Rough figures, taken from calculations and perturbed at random

approximate HSE06 gives one Ge atom in place of a host In atom next to Zn at a site normally held by In in bixbyite In2O3 an association energy for Ge_In(+1) + Zn_In(0) → Ge_In–Zn_In(+1) of 0.4 eV.
approximate HSE06 predicts that the Ti_Al-H_i pair in 2H-AlN has a binding energy (positive if they attract) (Ti_Al(-1) + H_i(-1) → Ti_Al–H_i(-2)) of -0.23 eV.